According to ML-r2SCAN with HSE06 band edges, a film of ErAs on diamond(001) (remark: this method failed a lab check; 4f levels left out) has a barrier height Φ$_{Bn}$ of 4.3 eV. According to ML-HSE06, GdMnIn2Br9 (P21/c) has a high-frequency dielectric constant of 3.8.